film of tetragonal Cu2ZnGeS4 (001) on monoclinic Ag2ZnSiO4 (010) by ML-r2SCAN+rVV10 with HSE06 band edges -> valence offset (film less substrate) 1.10 eV
film of monoclinic Cu2SnS3 (010) on orthorhombic BaZnOS (010) by ML-r2SCAN+rVV10 with HSE06 band edges -> valence offset (film less substrate) 1.50 eV
film of cubic GaAs (110) on monoclinic Pb2O3 (10-1), lattice match 2 by ML-r2SCAN+rVV10 with HSE06 band edges -> valence offset (film less substrate) 1.29 eV
film of cubic CsPbBr3 (110) on tetragonal ZnP2 (001) by ML-r2SCAN+rVV10 with HSE06 band edges -> valence offset (film less substrate) 0.12 eV
R-3c Al2O3(0001) on I4/mmm Ba2ZrS4(001) by ML-r2SCAN+rVV10 with HSE06 band edges -> valence offset (film less substrate) -2.17 eV
film of monoclinic Ag2SiS3 (001) on antifluorite K2Te (111) by ML-r2SCAN+rVV10 with HSE06 band edges -> valence offset (film less substrate) -0.63 eV
film of tetragonal Cu2CdSnS4 (001) on TiO2 (112) [I4_1/amd] by ML-r2SCAN+rVV10 with HSE06 band edges -> valence offset (film less substrate) 2.95 eV
film of cubic RuSi (110) on tetragonal CuGaS2 (110), lattice match 2 by ML-r2SCAN+rVV10 with HSE06 band edges -> valence offset (film less substrate) 0.84 eV
Fm-3m CaO(100) on P4mm BaTiO3(100), fit 4 by ML-r2SCAN+rVV10 with HSE06 band edges -> valence offset (film less substrate) 0.19 eV
film of hexagonal InN (0001)B on α-GaGeTe (0001) by ML-r2SCAN+rVV10 with HSE06 band edges -> valence offset (film less substrate) -0.87 eV
film of PuBr3-type DyCl3 (001) on tetragonal AgLaOS (001) by ML-r2SCAN+rVV10 with HSE06 band edges (remark: 4f levels left out) -> valence offset (film less substrate) -4.00 eV
film of trigonal SnS2 (0001) on cubic SrF2 (110) by ML-r2SCAN+rVV10 with HSE06 band edges -> valence offset (film less substrate) 1.39 eV
Pna21 MgSiN2(100) on P-3m1 CaMg2Sb2(0001) by ML-r2SCAN+rVV10 with HSE06 band edges -> valence offset (film less substrate) -2.16 eV
film of rhombohedral Ba2NF (10-11) on cubic Si (111) by ML-r2SCAN+rVV10 with HSE06 band edges -> valence offset (film less substrate) -0.21 eV
film of hexagonal SrCuAs (0001) on hexagonal MoTe2 (0001) by ML-r2SCAN+rVV10 with HSE06 band edges -> valence offset (film less substrate) 1.14 eV
film of rock-salt LiF (100) on cubic GaP (110) by ML-r2SCAN+rVV10 with HSE06 band edges -> valence offset (film less substrate) -5.03 eV